ML estimates for possibly hypothetical materials (not calculations):

At the ML-GGA-PBEsol level, Ru15Ni (space group Pm-3m) shows a ρ(300 K) of 13.2 micro-ohm cm.